None of the values below was calculated or measured; each is a machine-learned estimate of what the named method would yield. Some random noise has been added.

For interstitial gold at the interface between Ti5Si3 and Ge (110) (remark: an idealized interface), we find the surrogate DFT (r2SCAN) segregation energy per atom (most stable interface position minus a position inside the semiconductor) to be about -3.1 eV.
The surrogate DFT (r2SCAN) number for the bulk-to-interface segregation energy of a single silicon atom replacing Ge at the boundary between Ge (100) and a film of YSi (CrB type) (remark: an idealized interface) is -0.1 eV.
The surrogate DFT (r2SCAN) number for the bulk-to-interface segregation energy of the B_i defect sitting between the a-Y2O3 film and the SiGe (100) surface (remark: an idealized interface; a learned potential made the glass) is -2.0 eV.
Next is an interface between Mo3Ge (A15) and Si (111) containing the F_i defect (remark: an idealized interface), where surrogate DFT (r2SCAN) puts the dopant segregation energy (positive if the dopant prefers the semiconductor interior to every interface site) at -1.42 eV.
Estimated segregation energy (energy change on moving the dopant from inside the semiconductor to its most stable interface site) for interstitial oxygen where BaSi meets Si (100) (remark: an idealized interface) (surrogate DFT (r2SCAN)): about -2.0 eV.
Entry for the copper interstitial placed at the ZrIr2 (relaxed from COD 1522490)-on-Si (100) interface (remark: an idealized interface): surrogate DFT (r2SCAN) bulk-to-interface transfer energy (dopant energy at the best interface site minus that in the semiconductor) = about -1.1 eV.
The surrogate DFT (r2SCAN) prediction for the interfacial segregation energy of one tungsten atom in an interstitial position located at the Si (111)/Hf5Ge3 boundary (remark: an idealized interface) is about -2.8 eV.
Evaluating the segregation energy (energy change on moving the dopant from inside the semiconductor to its most stable interface site) for a single vanadium interstitial at the interface of Er3Si5 (AlB2 type with ordered vacancies) on Ge (110) (remark: an idealized interface) with surrogate DFT (r2SCAN) gives about -2.7 eV.
Using surrogate DFT (r2SCAN), we find that the segregation energy (energy change on moving the dopant from inside the semiconductor to its most stable interface site) for one aluminum atom in an interstitial position at the boundary between Si (100) and a film of a-Y0.8Sr0.2O1.4 (remark: an idealized interface; a learned potential made the glass) is -2.0 eV.
According to surrogate DFT (r2SCAN), the segregation energy for the P_Si substitutional defect at the interface of Si (100) with an overlayer of Ta2Si (remark: an idealized interface) equals -0.8 eV.
Turning to substitutional aluminum at the interface of SiGe3 (001) with an overlayer of a-Dy0.6Hf0.4O1.7 (remark: an idealized interface; a learned potential made the glass), the surrogate DFT (r2SCAN) interfacial segregation energy amounts to about -0.2 eV.
Next is gallium substituting for Si at the interface that Si (111) forms with CrGe (FeSi type) (remark: an idealized interface), where surrogate DFT (r2SCAN) puts the interfacial segregation energy (energy at the preferred interface site, taking the semiconductor interior as zero) at -1.0 eV.
The surrogate DFT (r2SCAN) segregation energy (best interface site versus semiconductor bulk, negative values favour pile-up) for ZrGa (relaxed from COD 1522708) on Si (110) with tellurium substituting for Si at the interface (remark: an idealized interface) is -2.1 eV.
System: one indium atom in place of a host Si atom sitting between the Mo2C film and the Si (110) surface (remark: an idealized interface); functional: surrogate DFT (r2SCAN); interface segregation energy (lowest-energy interface site minus semiconductor bulk site): -1.1 eV.
The value we adopt for the surrogate DFT (r2SCAN) dopant segregation energy (best interface site relative to the semiconductor interior, negative if the interface is preferred) of the tellurium-on-Si substitution at the boundary between Si (100) and a film of Ca (fcc) (remark: an idealized interface) is -4.54 eV.
